# Machine-learning estimates

We ran ML-r2SCAN, quasi-harmonic to first order on CdTiO$_3$ (R-3) and found that its mean linear thermal expansion coefficient at 300 K from r2SCAN is 7.7 ppm/K. We ran ML-r2SCAN, quasi-harmonic to first order on Ho2Mo2Ga3 (C2/m) and found that its mean linear thermal expansion coefficient at 300 K from r2SCAN is 9.7 ppm/K. We ran ML-DFT-r2SCAN on SnPbS$_2$ (Pmm2) and found that its average linear thermal expansion coefficient at 300 K is 17.2 ppm/K. We ran ML-DFT-r2SCAN on body-centered cubic Hg and found that its average linear thermal expansion coefficient at 300 K is 30.1 ppm/K. When Zr$_8$C$_4$N$_3$ (P4$_3$32) is calculated with ML-r2SCAN+rVV10, quasi-harmonic to first order, the mean linear thermal expansion coefficient at 300 K from r2SCAN is 5.8 ppm/K. When BeMoN$_2$ (R3m) is calculated with ML-r2SCAN, quasi-harmonic to first order, the mean linear thermal expansion coefficient at 300 K from r2SCAN is 5.0 ppm/K. When HgCuTe2 (Cmm2) is calculated with ML-r2SCAN+rVV10, quasi-harmonic to first order, the mean linear thermal expansion coefficient at 300 K from r2SCAN is 8.0 ppm/K. When Sc$_5$Al$_3$ (P6$_3$/mcm) is calculated with ML-DFT-r2SCAN, the average linear thermal expansion coefficient at 300 K is 11.2 ppm/K. We ran ML-r2SCAN, quasi-harmonic to first order on CsGa2C12 (P321) and found that its mean linear thermal expansion coefficient at 300 K from r2SCAN is 11.2 ppm/K. When Ca$_9$In$_4$Re$_3$Bi$_3$O$_{30}$ (P-1) is calculated with ML-r2SCAN, quasi-harmonic to first order, the mean linear thermal expansion coefficient at 300 K from r2SCAN is 8.5 ppm/K. When Ca$_5$ZrRuO$_{12}$ (P-42$_1$m) is calculated with ML-r2SCAN, quasi-harmonic to first order, the mean linear thermal expansion coefficient at 300 K from r2SCAN is 10.2 ppm/K. When Sc$_7$CuO$_{11}$ (Fm-3m) is calculated with ML-r2SCAN, quasi-harmonic to first order, the mean linear thermal expansion coefficient at 300 K from r2SCAN is 8.8 ppm/K. When Ca$_2$HgCdS$_4$ (I-42m) is calculated with ML-r2SCAN+rVV10, quasi-harmonic to first order, the mean linear thermal expansion coefficient at 300 K from r2SCAN is 3.5 ppm/K. When CsVWO$_6$ (Cc) is calculated with ML-r2SCAN, quasi-harmonic to first order, the mean linear thermal expansion coefficient at 300 K from r2SCAN is 11.6 ppm/K. When RbSr2P2N5 (Cmc21) is calculated with ML-DFT-r2SCAN, the average linear thermal expansion coefficient at 300 K is 10.3 ppm/K. When Ni5N (I4/m) is calculated with ML-r2SCAN, quasi-harmonic to first order, the mean linear thermal expansion coefficient at 300 K from r2SCAN is 10.6 ppm/K. We ran ML-r2SCAN, quasi-harmonic to first order on Ce$_9$Zr$_4$Ga$_3$N$_6$ (Amm2) and found that its mean linear thermal expansion coefficient at 300 K from r2SCAN is 8.7 ppm/K. We ran ML-DFT-r2SCAN on PrSi$_2$ (P6$_2$22) and found that its average linear thermal expansion coefficient at 300 K is 12.7 ppm/K. When Sc8Co3Si12Ir (R3m) is calculated with ML-r2SCAN, quasi-harmonic to first order, the mean linear thermal expansion coefficient at 300 K from r2SCAN is 9.4 ppm/K. We ran ML-DFT-r2SCAN on Zr4Ta7V21 (P-31m) and found that its average linear thermal expansion coefficient at 300 K is 6.6 ppm/K. We ran ML-r2SCAN, quasi-harmonic to first order on La$_{10}$Si$_3$Sb$_3$ (P-62m) and found that its mean linear thermal expansion coefficient at 300 K from r2SCAN is 10.9 ppm/K. We ran ML-r2SCAN, quasi-harmonic to first order on V$_2$MnZn (F-43m) and found that its mean linear thermal expansion coefficient at 300 K from r2SCAN is 12.1 ppm/K. We ran ML-r2SCAN, quasi-harmonic to first order on Sr2MgZn3 (Fmmm) and found that its mean linear thermal expansion coefficient at 300 K from r2SCAN is 19.7 ppm/K. We ran ML-r2SCAN, quasi-harmonic to first order on Cu$_2$Ge$_3$O$_8$ (C2/m) and found that its mean linear thermal expansion coefficient at 300 K from r2SCAN is 7.5 ppm/K.